Values estimated by a neural network for real and hypothetical materials.

When bilayer HfTiS4 is calculated with ML-r²SCAN+rVV10 (remark: this method failed a lab check), the interfacial work of separation is 0.29 J m⁻².
We ran ML-DFT-r2SCAN on the (010) NaCuZrS3 surface (Cmcm) and found that its ionization potential is 3.1 eV.
When the (021) surface of GdGaO3 (Pnma) (from the bulk band edges) is calculated with ML-DFT-r2SCAN, the ionization potential is 7.1 eV.
When Ag migration by the vacancy mechanism in AgZnGaSe3 (Cm) (charge: 1, path: the easiest) is calculated with ML-r²SCAN+rVV10 on a learned potential's paths, the barrier height for migration is 0.6 eV.
We ran ML-DFT-r2SCAN on a neutral vacant Ti site (Va_{Ti}) in TiTaInC (P-6m2) (Ti-rich limit) and found that its formation energy is 3.9 eV.
When Mg5Te4Se (I-4) is calculated with ML-DFT-r2SCAN, the enthalpy of formation is -1.1 eV atom⁻¹.
When SrVCoAs2 (I-4m2) is calculated with ML-DFT-r2SCAN, the enthalpy of formation is -0.7 eV atom⁻¹.
We ran an ML model of the study of adsorption in HSE06 (starting from r²SCAN's structures) on the (100) BaHg2 surface (Cmmm) and found that its E_ads(H) from HSE06 is 0.1 eV.